Q: What does ML-r²SCAN with HSE06 band edges give for a substitutional Ni impurity at the Ca site in CaTi2O5 (Pbam, #55) (remark: further charges may be stable)?
A: The (0/-) defect level above the top of the valence band is 3.47 eV.

Task: estimate the ML-HSE06 + SOC result for In0.375Ga0.625As0.3125P0.6875/GaAs1−xSbx (x = 0.8125), (001) orientation, at the in-plane lattice constant of In0.0625Al0.9375Sb (remark: this method failed a lab check).
Answer: valence band offset Ev(first layer) − Ev(second layer) -0.41 eV

Task: estimate the ML-r²SCAN with HSE06 band edges result for C on O's site in Al17O21N3 (P1) (in the growth that favours it most) (remark: further charges may be stable).
Answer: defect formation energy E^f for a mid-gap Fermi level 3.72 eV

Q: What does ML-r²SCAN on a learned potential's paths give for Si vacancy migration in TiSi3 (Pm-3m, #221) (path: the easiest)?
A: The migration energy is 0.53 eV.

Task: estimate the ML-r²SCAN+rVV10 result for Cr(110) on NiSi2(111) (fluorite structure) (remark: this method failed a lab check).
Answer: work of separation 3.51 J/m^2

Q: What does ML-r²SCAN give for SiLaOxNy glass (Si:La = 82:18, O:N = 95:5) (remark: a learned potential made the glass)?
A: The static relative permittivity is 7.07.

Q: What does ML-r²SCAN+rVV10 give for Cmcm YGe3(010) on Fm-3m CaF2(111) (remark: this method failed a lab check)?
A: The work of separation is 0.74 J/m^2.

Task: estimate the ML-r²SCAN result for FeNb2O6 (iron(II) niobate) (R3m, #160).
Answer: static dielectric constant 35.3

Task: estimate the ML-r²SCAN result for Re2B (P3221).
Answer: shear modulus 171 GPa

Q: What does ML-r²SCAN give for Lu0.9Ge0.1O1.55 glass (remark: a learned potential made the glass)?
A: The static relative permittivity is 14.8.

Q: What does ML-r²SCAN give for amorphous Zr41Ni59 (remark: a learned potential made the glass)?
A: The mass density is 7.83 g cm⁻³.

Q: What does ML-r²SCAN+rVV10 with HSE06 band edges give for rhombohedral BaGeF6(01-12) grown on cubic Ge(100)?
A: The valence band offset Ev(film) − Ev(substrate) is -6.52 eV.

Task: estimate the ML-r²SCAN+rVV10 result for tetragonal BaWO4(001) deposited on rhombohedral Sr2NBr(10-14) (remark: this method failed a lab check).
Answer: work of separation 0.71 J/m^2

Task: estimate the ML-r²SCAN+rVV10 result for Ca3MgO4 (I-43m).
Answer: E_form -3.17 eV atom⁻¹

Q: What does ML-r²SCAN+rVV10 give for HgMgSeTe (P2, #3)?
A: The r2SCAN-BTE orientationally averaged lattice thermal conductivity at 300 K in the isotopically pure limit is 0.72 W/m·K.

Task: estimate the ML-r²SCAN result for TbNi2Al (P6_3/mmc, #194) (remark: 4f levels left out).
Answer: estimated band gap 0.00 eV